A fitted model's guesses for real and hypothetical materials (not first-principles results):

| Crystal | Space group | Theory | Hole mass [m_e] |
|---|---|---|---|
| Cs2Li2IrO4 | C2/m | ML-r2SCAN+rVV10 | 14 |
| CaHo2NiO5 | Immm | ML-r2SCAN+U | 1.3 |
| Ba4SnAs4 | P-43n | ML-r2SCAN+rVV10 | 1.3 |
| CuMg2Ta2O8 | C2/c | ML-r²SCAN | 10 |
| Li3Ti2In3Si8O26 | P-1 | ML-r²SCAN | 8 |
| ordered BaSrMg0.6Zn0.4Te3 | Pnma | ML-r2SCAN+rVV10 | 1.0 |
| FrTi2Br7 | C2221 | ML-r2SCAN+U+rVV10 | 8 |
| Sr3LaScN4 | P4_2/mbc | ML-r2SCAN+rVV10 | 1.2 |